ML estimates for possibly hypothetical materials (not simulated directly)

ML-r2SCAN predicts that InRuSi (P4/nmm) has an avg. Im ε<sub>inter</sub> for λ from 800 to 2500 nm of 14.
ML-r2SCAN+rVV10 gives Fm-3m ZrO2(111) on F-43m GaP(110) an interface dipole potential of -0.7 eV.
ML-r2SCAN predicts that MnNiPtTa (#47) has an electronic density of states at the Fermi level N(E<sub>F</sub>) of 0.31 per eV per atom.
ML-r2SCAN predicts that a (310)-oriented Cr<sub>3</sub>Pt surface (#223) has an isotropic surface stress f (tensile positive) of -0.1 N/m.
ML-HSE06 predicts that NaSrBiBr6 (P-31c) has an estimated smallest direct band-gap energy E<sub>g</sub>,dir of 4.4 eV.
ML-r2SCAN predicts that GaMnPRu (#160) has an avg. Im ε<sub>inter</sub> for λ from 800 to 2500 nm of 27.
ML-r2SCAN predicts that Ce<sub>3</sub>Rh<sub>4</sub>Si<sub>4</sub> (#71) has a largest principal value of ω<sub>p</sub> of 2.5 eV.
ML-r2SCAN predicts that As<sub>2</sub>CaNi<sub>2</sub>Ti<sub>13</sub> (#166) has an elastic constant C<sub>44</sub> of 53 GPa.
ML-r2SCAN+rVV10 gives tetragonal CoPt(101) grown on monoclinic Te<sub>2</sub>O<sub>5</sub>(001) a minimum interfacial distance of 1.9 angstrom.
ML-r2SCAN gives AgIn<sub>2</sub>La<sub>2</sub> (#12) an α<sub>s</sub> (opaque sample) of 45 %.
ML-r2SCAN+rVV10 gives BiCaCl<sub>6</sub>Na (#163) a volumetric mass density of 3.2 g/cm^3.
ML-r2SCAN gives Cu<sub>4</sub>FPdSc (#62) an intensity reflection coefficient at 550 nm of 50 %.
ML-r2SCAN+rVV10 gives Ba<sub>2</sub>CdP<sub>2</sub> (#72) a DOS effective mass m<sub>d</sub>* of the conduction band of 0.7 m₀.
ML-HSE06 gives Mg<sub>3</sub>O<sub>4</sub>Sr (#31) an estimated smallest direct band-gap energy E<sub>g</sub>,dir of 4.6 eV.
ML-r2SCAN predicts that Mn4Ge2P4Pt3 (Pc) has an RMS Fermi velocity of 2.8 ×10⁵ m/s.
ML-r2SCAN gives F<sub>9</sub>NaRb<sub>3</sub>Zn<sub>2</sub> (#164) a product of resistivity and mean free path of 116 ×10⁻¹⁶ Ω m².
ML-r2SCAN with spin–orbit coupling gives AsCaCsO<sub>4</sub> (#11) a spin-splitting coefficient α for conduction electrons of 0.000 eV Å.
ML-r2SCAN predicts that La4TaMn4Tc4Mo3 (Cmm2) has a normalized volume derivative of the magnetic moment, (V/M)(dM/dV) of 1.2.
ML-r2SCAN predicts that Mg<sub>32</sub>NiPt<sub>16</sub>Sn<sub>15</sub> (#42) has a saturation magnetization of 0.01 T.
ML-HSE06 gives a (110)-oriented Mg<sub>2</sub>Ni<sub>3</sub>O<sub>8</sub> surface (#12) (from the bulk band edges) an electron affinity (EA) of 5.6 eV.
ML-r2SCAN with spin–orbit coupling gives C9H6O2 (P-1) a spin-orbit-induced spin splitting in the valence band of 0.0 meV.
ML-r2SCAN predicts that O<sub>3</sub>SSr (#11) has a vibrational Helmholtz free energy at 1000 K of -227 meV/atom.
ML-r2SCAN gives V16MoIrPt8W (P1) a V/N of 14 Å3/atom.
ML-r2SCAN predicts that Hf<sub>6</sub>IrY<sub>2</sub> (#122) has an elastic constant C<sub>12</sub> of 70 GPa.
ML-r2SCAN predicts that AlIn<sub>4</sub>Pt<sub>2</sub> (#166) has a resistivity–mean free path product along the best axis of 11 ×10⁻¹⁶ Ω m².
ML-r2SCAN+rVV10 gives Al<sub>7</sub>CuGe<sub>2</sub>S<sub>6</sub>Te<sub>7</sub> (#3) an estimated band gap volume deformation potential of 1.0 eV.
ML-r2SCAN predicts that Y4Zr12Sc3Cu9Rh8 (P-3m1) has a real part of the relative permittivity at 633 nm of -2.
ML-r2SCAN predicts that Zr2NiBiPIr2 (C2/m, no. 12) has an α<sub>s</sub> (opaque sample) of 48 %.
ML-r2SCAN gives CoMn<sub>2</sub>Se<sub>4</sub> (#12) a current spin polarisation P of 100 %.
ML-r2SCAN+rVV10 shifted to the HSE06 gap gives C<sub>7</sub>H<sub>9</sub>CsF<sub>4</sub>O<sub>4</sub>S<sub>2</sub> (#2) a birefringence at 589 nm of 0.14.
ML-r2SCAN+rVV10 gives rhombohedral RbHoSe<sub>2</sub>(0001) grown on trigonal Ge<sub>2</sub>Sb<sub>2</sub>Te<sub>5</sub>(0001) an interface dipole potential of -2.4 eV.
ML-r2SCAN+rVV10 gives a (110)-oriented I<sub>3</sub>Mn<sub>3</sub>P surface (#214) an estimated electronic band gap of the surface of 1.3 eV.